Formula; Symmetry; Theory; Estimated band-gap energy [eV]
Th(AsO4)Cl; C2/m; ML-HSE06; 5.50